Approximate values from a learned model for real and hypothetical materials (not first-principles results):

CaSnP2 in I-42d
functional: ML-r2SCAN+rVV10
total magnetic moment per atom: 0.000 μB/atom

CaPdO3 in Cmcm
functional: ML-r2SCAN+SOC
conduction-band spin-splitting coefficient α: 0.0000 eV Å

CrH16C8O2Br2 in P-1
functional: ML-r2SCAN+rVV10
universal elastic anisotropy index: 1.61

CdBeTe2 in I-42d
functional: ML-r2SCAN
wavenumber ν̃ of the most intense IR line: 427 cm-1

LiTlZn2O4 in I-42m
functional: ML-r2SCAN
predicted min. direct gap: 0.74 eV

CuAlGeS4 in I-4
functional: ML-r2SCAN
predicted bandgap volume deformation potential α_V: -0.90 eV

HfCo4Ni5 in P4/mmm
functional: ML-r2SCAN
universal elastic anisotropy index: 1.22

VPd2Zn in P2/m
functional: ML-r2SCAN
product of resistivity and electron mean free path along the most favourable axis: 14.8 ×10⁻¹⁶ Ω m²

CsScSe2 in P6_3/mmc
functional: ML-r2SCAN shifted to the HSE06 gap+SOC
n_⊥c (λ = 589 nm): 2.71

RaSnOTe in Pnma
functional: ML-r2SCAN+rVV10
density of states effective mass for electrons: 0.82 m_e

Hf2Al5 in P63/mmc
functional: ML-r2SCAN
product of electrical resistivity ρ and carrier mean free path λ: 21.4 ×10⁻¹⁶ Ω m²

MnIr6Al in Fm-3m
functional: ML-r2SCAN
ρ_calc: 18.3 g/cm^3

Rb5NaAg3S2Br5 in I4/mcm
functional: ML-r2SCAN+rVV10
v_t: 1.58 km/s

Ba3Ag2Zn4 in C2/m
functional: ML-r2SCAN
stiffness matrix element C12: 29 GPa

praseodymium dititanate (Pr2Ti2O7) in Fd-3m
functional: ML-r2SCAN
valence band DOS mass: 6.7 m_e

ordered Sr0.5Ca1.5Pt in P6/mmm
functional: ML-r2SCAN
ε_2^inter(0.5 eV): 40.7